Surrogate-model predictions

ML-predicted r2SCAN+rVV10 run on Fm-3m Al(100) on Pnnm PtGe2(010) finished: work of separation = 2.3 J/m²
ML-predicted r2SCAN+rVV10 run on orthorhombic MgB₄(101)/antiperovskite Na₃OCl(100) stack finished: work of separation = 2 J/m²
ML-predicted r2SCAN+rVV10 run on P-3m1 Mg3Sb2(0001) on P4/nmm BiOCl(001) finished: work of separation = 0.5 J/m²
ML-predicted r2SCAN+rVV10 run on Cu(111)/Ti-terminated Mn5Si3-type Ti₅Si₃(0001) (remark: this method has passed no lab check, and failed one on pairs that react) finished: work of separation = 2.9 J/m²
ML-predicted r2SCAN+rVV10 run on rock-salt GdSb(100)/SiO₂(001) (I4̄2d) stack (remark: this method failed a lab check: work of separation) finished: work of separation = 1.7 J/m²
ML-predicted r2SCAN+rVV10 run on Pm-3m Cu3Au(111) on R-3m YOF(0001) (remark: this method failed a lab check: work of separation) finished: work of separation = 0.4 J/m²
ML-predicted r2SCAN+rVV10 run on Ag(001)/GeO₂(110) (rutile type) (remark: this method failed a lab check: a work of adhesion's change between two substrates) finished: work of separation = 1.1 J/m²
ML-predicted r2SCAN+rVV10 run on hexagonal Mg(0001)/tetragonal Pd₄Se(001) stack finished: work of separation = 3.3 J/m²
ML-predicted r2SCAN+rVV10 run on CsCl-type NdCd(110)/cubic BaZrO₃(110) stack (remark: this method failed a lab check: work of separation) finished: work of separation = 1.3 J/m²
ML-predicted r2SCAN+rVV10 run on Pm-3m Pd3Sn(111) on R3m MoS2(0001) (remark: this method failed a lab check: work of separation) finished: work of separation = 0.8 J/m²
ML-predicted r2SCAN+rVV10 run on Pm-3m ZrRu(110) on P21/c La2Si2O7(011) (remark: this method failed a lab check: work of separation) finished: work of separation = 1.4 J/m²
ML-predicted r2SCAN+rVV10 run on orthorhombic W₂C(010)/antifluorite K₂Te(110) stack (remark: this method failed a lab check: work of separation) finished: work of separation = 1.3 J/m²
ML-predicted r2SCAN+rVV10 run on cubic PtSn₂(110)/α-V₃S(110) stack finished: work of separation = 2.1 J/m²
ML-predicted r2SCAN+rVV10 run on trigonal V₆C₅(0001)/rhombohedral LiPb(101̄1) stack finished: work of separation = 1.7 J/m²
ML-predicted r2SCAN+rVV10 run on C2/m Nb6C5(11-1) on Fd-3m LaRh2(111) finished: work of separation = 3.1 J/m²
ML-predicted r2SCAN+rVV10 run on rhombohedral As(0001)/cubic BaO(100) stack (remark: this method failed a lab check: work of separation) finished: work of separation = 0.3 J/m²
ML-predicted r2SCAN+rVV10 run on cubic LaPb₃(111)/trigonal CaMg₂N₂(0001) stack (remark: this method failed a lab check: work of separation) finished: work of separation = 1.1 J/m²
ML-predicted r2SCAN+rVV10 run on Fd-3m SrPd2(100) on I41/amd YSi2(001) finished: work of separation = 3.1 J/m²
ML-predicted r2SCAN+rVV10 run on Pnnm CuSe2(101) on F-43m BP(100) (remark: this method failed a lab check: work of separation) finished: work of separation = 2.7 J/m²
ML-predicted r2SCAN+rVV10 run on orthorhombic TiSi(110)/half-Heusler TmNiSb(110) stack (remark: this method failed a lab check: work of separation) finished: work of separation = 2.2 J/m²
ML-predicted r2SCAN+rVV10 run on Re(0001)/matlockite-type BiOCl(001) (remark: this method failed a lab check: a work of adhesion's change between two substrates) finished: work of separation = 0.5 J/m²
ML-predicted r2SCAN+rVV10 run on Mg(0001)/scheelite-type LiYF₄(101) (remark: this method failed a lab check: a work of adhesion's change between two substrates) finished: work of separation = 0.4 J/m²
ML-predicted r2SCAN+rVV10 run on cubic TiRu(100)/tetragonal ZrH₂(112) stack finished: work of separation = 3.3 J/m²
ML-predicted r2SCAN+rVV10 run on tetragonal InGaSb₂(112) [zincblende (110)]/orthorhombic Ba₃P₄(100) stack finished: work of separation = 0.8 J/m²
ML-predicted r2SCAN+rVV10 run on fcc Pd(110)/cubic InAs(110) stack (remark: this method failed a lab check: work of separation) finished: work of separation = 2.6 J/m²
ML-predicted r2SCAN+rVV10 run on fcc Pt(110)/cubic CoGa(110) stack finished: work of separation = 4.2 J/m²
ML-predicted r2SCAN+rVV10 run on Cu(111)/rutile-type ZnF₂(100) (remark: this method has passed no lab check, and failed one on pairs that react) finished: work of separation = 0.5 J/m²
ML-predicted r2SCAN+rVV10 run on fcc Pd(100)/triclinic Bi₄O₇(010) stack (remark: this method failed a lab check: work of separation) finished: work of separation = 1.2 J/m²
ML-predicted r2SCAN+rVV10 run on monoclinic As₂S₃(010)/tetragonal BaTiO₃(100) stack finished: work of separation = 0.5 J/m²
ML-predicted r2SCAN+rVV10 run on rhombohedral Ti₅Al₂C₃(0001)/hexagonal Ti₂AlC(0001) stack finished: work of separation = 4.6 J/m²
ML-predicted r2SCAN+rVV10 run on Pnma Cr3C(011) on Ia-3 Gd2O3(110) (remark: this method failed a lab check: work of separation) finished: work of separation = 2.9 J/m²
ML-predicted r2SCAN+rVV10 run on B2 ErMg(100)/cubic FeCo(110) stack finished: work of separation = 3.2 J/m²